Output of a DFT surrogate for real and hypothetical materials (not simulated directly):

Calculations on rhombohedral AlBi4Pt7O24 (R3m, no. 160) with ML-r²SCAN yield a Drude plasma frequency of 0.89 eV.
Calculations on orthorhombic La5Dy2Al3Co2Sn (Ima2, no. 46) with ML-r²SCAN yield a Drude plasma frequency of 1.75 eV.
Calculations on monoclinic La3Mg7Ru4 (C2/m, no. 12) with ML-r²SCAN yield a Drude plasma frequency of 2.53 eV.
With ML-r²SCAN, we obtain for orthorhombic MgGa10NiIrRh5 (Pmmm, no. 47) a Drude plasma frequency of 4.47 eV.
Calculations on orthorhombic MgCu2AgAl2 (Cmmm, no. 65) with ML-r²SCAN yield a Drude plasma frequency of 6.14 eV.
With ML-r²SCAN, we obtain for monoclinic Sr2Rh2MgSn3 (Cm, no. 8) a Drude plasma frequency of 3.69 eV.
With ML-r²SCAN, we obtain for tetragonal La2VCoN (P4/mmm, no. 123) a Drude plasma frequency of 3.00 eV.
Calculations on orthorhombic GdGaAl2 (Pmma, no. 51) with ML-r²SCAN yield a Drude plasma frequency of 3.81 eV.
With ML-r²SCAN+U, we obtain for trigonal SrFeOsO6 (P312, no. 149) a Drude plasma frequency of 0.48 eV.
With ML-r²SCAN, we obtain for monoclinic Zr14Mn7Zn4Ir4Pt9 (C2/m, no. 12) a Drude plasma frequency of 1.89 eV.
With ML-r²SCAN, we obtain for monoclinic ordered ScPdIn1.5Al0.5 (Cm, no. 8) a Drude plasma frequency of 3.69 eV.
With ML-r²SCAN, we obtain for orthorhombic ThScRu4 (Fmm2, no. 42) a Drude plasma frequency of 2.91 eV.
Calculations on monoclinic YNi3Pd6 (C2/m, no. 12) with ML-r²SCAN yield a Drude plasma frequency of 3.54 eV.
Calculations on La4ZrNi5 (P4/mmm) with ML-r²SCAN yield a Drude plasma frequency of 4.37 eV.
With ML-r²SCAN, we obtain for hexagonal LaMgAl (P-62m, no. 189) a Drude plasma frequency of 1.20 eV.
With ML-r²SCAN, we obtain for cubic MnAl4 (Pm-3m, no. 221) a Drude plasma frequency of 3.64 eV.